Estimated by a model fitted to DFT

1. bixbyite In2O3, Cd on the In sublattice as a nearest neighbour of Cr at an interstitial site: ML-predicted HSE06 (remark: shallow levels aren't counted) transition level below conduction band (+3/+2) 2.5 eV
2. zinc-blende GaAs, nearest-neighbour pair of the Ga vacancy and the As-on-Ga substitution: ML-estimated HSE06 binding energy of the complex formed via As_Ga(+2) + v_Ga(-1) → As_Ga–v_Ga(+1) 0.99 eV
3. β-Ga2O3 in C2/m, nearest-neighbour configuration of substitutional Nb on the Ga site and the Ca-on-Ga substitution: ML-estimated HSE06 (remark: shallow levels aren't counted) +2/+1 thermodynamic level (from VBM) 0.19 eV
4. InGaZnO4 in P2/m, complex of P in place of one Zn atom and Zn at a Ga site, an ordered alloy: ML-HSE06 energy lowering upon pairing, P_Zn(+1) + Zn_Ga(-1) → P_Zn–Zn_Ga(0) 0.55 eV
5. SiGe, ordered as zinc blende (the real alloy is random), single Cr interstitial next to substitutional Sn on the Ge site: estimated HSE06 binding energy (positive if they attract) (Sn_Ge(0) + Cr_i(+1) → Sn_Ge–Cr_i(+1)) 0.12 eV
6. Y3Al5O12, As_O with a neighbouring V_O [+1], garnet: ML-r2SCAN migration enthalpy 2.2 eV
7. 4H-SiC, complex of a Sc atom occupying a C site and Sc at a Si site: ML-predicted HSE06 binding energy evaluated at the conduction band's bottom -0.32 eV
8. monoclinic HfO2 in P21/c, nearest-neighbor pair of a Ta_Hf substitution and a Fe_Hf substitution: ML-estimated HSE06 (remark: shallow levels aren't counted) ε(0/-1) − E_V 3.08 eV
9. CuAu-I ordered InGaAs2 in P-4m2, Mo substituting for In directly beside the Cd-on-Ga substitution, an ordered alloy: estimated HSE06 stabilization energy of the pair in Cd_Ga(-1) + Mo_In(+1) → Cd_Ga–Mo_In(0) 0.31 eV
10. hexagonal GaN, Ba_Ga-Si_Ga pair: surrogate HSE06 energy released by the reaction Ba_Ga(-1) + Si_Ga(+1) → Ba_Ga–Si_Ga(0) 0.78 eV
11. zinc-blende BN, As on N's site next to In on B's site: ML-estimated HSE06 reaction energy gain for As_N(+1) + In_B(0) → As_N–In_B(+1) -0.1 eV
12. bixbyite Sc2O3, nearest-neighbor pair of substitutional In on the Sc sublattice and a Ba atom occupying a Sc site: ML-predicted HSE06 pair binding energy at total charge -1 0.17 eV
13. rhombohedral LaAlO3, Mo_i in charge state +2: ML-HSE06 migration barrier 1.6 eV
14. Al2O3, interstitial N atom [+1], corundum: ML-predicted r2SCAN kinetic barrier to long-range diffusion 2.1 eV
15. low quartz (SiO2), P substituting for Si directly beside Re on the Si sublattice: surrogate HSE06 (remark: shallow levels aren't counted) transition level above valence band (+2/+1) 3.1 eV
16. cubic ZnSe, S_Se substitutional defect and a single Ge atom replacing Zn side by side: ML-estimated HSE06 (remark: shallow levels aren't counted) +2/0 charge-state transition energy above the VBM 1.29 eV
17. BAs, Ca atom at an interstitial site in the +2 charge state, zinc-blende: estimated r2SCAN migration energy 1.87 eV
18. 2H-WSe2, substitutional Zn on the W site and Si at a site normally held by W side by side: surrogate HSE06 (remark: shallow levels aren't counted) -2/-3 level below the conduction band minimum 0.19 eV
19. hexagonal La2O3, As on O's site next to W on La's site: ML-predicted HSE06 (remark: shallow levels aren't counted) transition level above valence band (+4/+2) 1.98 eV
20. orthorhombic Si2N2O, complex of B replacing a Si atom and Ga replacing a Si atom: ML-HSE06 binding energy for E_F pinned at mid-gap -0.62 eV
21. monoclinic ZrO2, complex of a vacancy left by a missing O atom and the Cr interstitial at nearest-neighbour separation: ML-estimated HSE06 binding energy (positive if they attract) (v_O(+2) + Cr_i(+3) → v_O–Cr_i(+5)) -0.8 eV
22. ZrSiO4 in I41/amd, Cl_O-H_i complex: ML-predicted HSE06 (remark: shallow levels aren't counted) thermodynamic charge transition level (+2/0) from the valence band 4.22 eV
23. bulk 2H-WS2, interstitially diffusing Cl in charge state +1: ML-estimated r2SCAN migration barrier 0.9 eV
24. Si-I, interstitial Ni next to an extra, interstitial Ni atom: ML-HSE06 energy lowering upon pairing, Ni_i(0) + Ni_i(0) → Ni_i–Ni_i(0) 0.12 eV
25. zinc-blende InP, Fe_In substitution next to silicon on the indium site: ML-HSE06 reaction energy gain for Fe_In(-1) + Si_In(+1) → Fe_In–Si_In(0) 0.27 eV
26. fluorite CeO2, substitutional Ge on the Ce site directly beside an interstitial Mn atom: ML-HSE06 (remark: shallow levels aren't counted) +4/+3 charge-state transition energy above the VBM 1.36 eV
27. wurtzite AlN, nearest-neighbor pair of a Li_Al substitution and a Fe_Al substitution: surrogate HSE06 (remark: shallow levels aren't counted) -2/-3 thermodynamic level (from VBM) 4.64 eV
28. YOF in R-3m, P interstitial with charge +3, rhombohedral: ML-r2SCAN migration energy 1.66 eV
29. zinc-blende AlAs in F-43m, Ta occupying one Al site directly beside Zn substituting for Al: surrogate HSE06 neutral complex dissociation energy 1.78 eV
30. Hf0.5Zr0.5O2 in hafnia's polar orthorhombic form, with Hf and Zr in alternate (001) planes, La substituting for Zr in the first coordination shell of a single N interstitial: estimated HSE06 (remark: shallow levels aren't counted) CBM-referenced depth of ε(+4/+2) 4.59 eV
31. bulk 2H-MoS2, Ca at a site normally held by Mo next to the Na-on-Mo substitution: estimated HSE06 binding energy (positive if they attract) (Ca_Mo(-2) + Na_Mo(-1) → Ca_Mo–Na_Mo(-3)) 0.44 eV
32. diamond-cubic Ge in Fd-3m, substitutional Bi on the Ge site immediately neighbouring Te at a site normally held by Ge: ML-predicted HSE06 neutral complex dissociation energy 0.33 eV